Predictions of a model fitted to DFT for real and hypothetical materials (not calculations).

ML-r2SCAN run on orthorhombic yttrium tin hydride (YSnH2) (space group #63) finished: magnetic moment per atom = 0.000 μB per atom